Surrogate-model predictions

ML-HSE06 gives Ta on Si's site next to Y on Hf's site in HfSiO4 (I41/amd) a binding energy (positive if they attract) (Ta_Si(+1) + Y_Hf(-1) → Ta_Si–Y_Hf(0)) of 0.41 eV.
ML-estimated HSE06 predicts that a complex of copper on the indium site and substitutional oxygen on the phosphorus sublattice in zinc-blende InP (F-43m) has a binding energy of the neutral pair of 1.78 eV.